Estimates for ideal, clean interfaces

formula	theory	remark	W_sep [J/m2]
Pm-3m ScRh3(111) on F-43m ErAuSn(110)	ML-predicted r2SCAN+rVV10	this method failed a lab check: work of separation	3.25
Fm-3m TaC(100) on P63/mmc SrAgP(10-14)	ML-predicted r2SCAN+rVV10	this method failed a lab check: work of separation	1.02
P63/mmc Ta4AlC3(0001) on I4/mcm Hf2Ge(112)	ML-predicted r2SCAN+rVV10	-	4.27
Mo2C(101)/NbTe4(110)	ML-predicted r2SCAN+rVV10	-	2.4
P63/mmc Mg(0001) on C2/m NiPS3(001)	ML-predicted r2SCAN+rVV10	this method failed a lab check: work of separation	0.44
Tl(10-11)/Nb2GaC(0001)	ML-predicted r2SCAN+rVV10	-	2.33
HoMg(100)/La2Zr2O7(110)	ML-predicted r2SCAN+rVV10	this method failed a lab check: work of separation	1.33
Au(100)/NbRu(110)	ML-predicted r2SCAN+rVV10	-	3.74